Machine-learning estimates, not calculations

Ir(111) [Fm$\bar{3}$m] deposited on NbTe$_{2}$(20$\bar{1}$) [C2/m] by ML-estimated r2SCAN+rVV10 => work of separation 1.8 J/m²